Estimated by a model fitted to DFT

Within ML-estimated r²SCAN+rVV10, Bi₂SiO₅(110) deposited on SrCN₂(011̄2) is found to have a work of separation W_sep of 1.15 J/m².